Formula	Symmetry	Case	Functional	Remark	Result
(112)-oriented Nb₈InGe₇As₈ surface	Pmm2, #25	-	ML-r2SCAN	-	energy of hydrogen adsorption with the regularized-restored SCAN (r²SCAN) functional -0.4 eV
fcc rhodium	-	isolated Sn solute atom	ML-r2SCAN	-	solution energy relative to the elemental solute -0.7 eV
AlₓGa₁₋ₓSb (x = 0.875)/AlₓGa₁₋ₓSb (x = 0.75), strained to In₀.₆₂₅Al₀.₃₇₅As (001)	-	-	ML-HSE06+SOC	this method failed a lab check	valence band step from the second layer to the first layer -0.1 eV
CeFe₄P₁₂	Im3̄, #204	Ge substituting for P (Ge_P), growth conditions most conducive to defect formation	ML-r2SCAN with HSE06 band edges	further charges may be stable	defect formation energy at mid-gap 0.7 eV
(101)-oriented Sr₄Sc₂In₂SnGeS₆ surface	P4/nmm, #129	-	ML-r2SCAN	-	workfunction 3.4 eV
melt-quenched amorphous 76Y₂O₃–24In₂O₃ (mol%)	-	-	ML-r2SCAN+rVV10	a learned potential made the glass	formation energy per atom -3.3 eV/atom
2L-CuTe₂I	-	-	ML-r2SCAN+rVV10	this method failed a lab check	work of adhesion (W_ad) 0.30 J/m2
Ta9SbO25	C222	neutral Sb vacancy, Sb-rich	ML-r2SCAN	-	formation energy 9.7 eV